Estimates, from a fitted model

Columns: ML-estimated modulus of rigidity [GPa]; ML-estimated Debye θ [K]
Bi2Ta3O6, 47.9 241
hexagonal Cu2Zr [P6/mmm], 46.6 316
Ta2Zr, 34.1 182
cubic Ca0.42Ni4Sb9.11Ge2.89 [Im-3], 43.1 273
Ag3MgCl2F11, 9.4 187
Ge2As2S, 20.7 249
MnGaCu2, 42.7 300
AgCaF3, 26.5 326
cubic Ag0.9Li0.1F [Fm-3m], 12.2 188
CrINi, 19.8 193